Properties predicted by machine learning for possibly hypothetical materials:

When Pt3Zr on amorphous ZrO2 with 7 O/nm² between them is calculated with ML-r2SCAN meta-GGA (remark: a learned potential made the glass; this method failed a lab check), the metal gate effective work function is 5.12 eV.
When orthorhombic Ba5 Ga2 Ni1 [#55] is calculated with ML-r2SCAN meta-GGA, the intraband plasma frequency is 1.57 eV.